Y6Te18Ir5Os2 (#143)
functional: ML-r2SCAN+rVV10
estimated band gap: 0.00 eV

K0.5Ag0.5NbO3/PbHf0.5Sn0.5O3 on NdGaO3(001)
functional: an ML model of a dielectric-dependent hybrid + spin-orbit coupling
remark: this method failed a lab check
electron barrier from the first layer into the second: 0.93 eV

melt-quenched amorphous W32Te68
functional: ML-r2SCAN+rVV10
remark: a learned potential made the glass
Young's modulus: 33.5 GPa

amorphous B62Ga17Si16Zr5 oxide
functional: ML-r2SCAN+rVV10
remark: a learned potential made the glass
Young's modulus: 41.5 GPa